Estimates for ideal, clean interfaces

According to estimated r²SCAN+rVV10, an Os(10-11) (P63/mmc)/TiS2(0001) (P-3m1) junction (remark: this method failed a lab check: work of separation) has a separation work of 2.09 J m⁻².